Surrogate-model predictions

ML-estimated r2SCAN+rVV10 gives LaMg(100)/Hf(10$\bar{1}$1) a work of interfacial separation of 2.22 J/m².

ML-estimated r2SCAN+rVV10 gives Ga(010) on a fluorite-type BaF$_2$(110) substrate (remark: this method failed a lab check: a work of adhesion's change between two substrates) a work of separation (WoS) of 0.4 J/m².

ML-estimated r2SCAN+rVV10 gives CrSb(10$\bar{1}$0)/cubic GeTe(100) (remark: this method failed a lab check: work of separation) a work of interfacial separation of 0.81 J/m².

ML-estimated r2SCAN+rVV10 predicts that V$_6$C$_5$(0001)/ScS(100) has a work of interfacial separation of 2.03 J/m².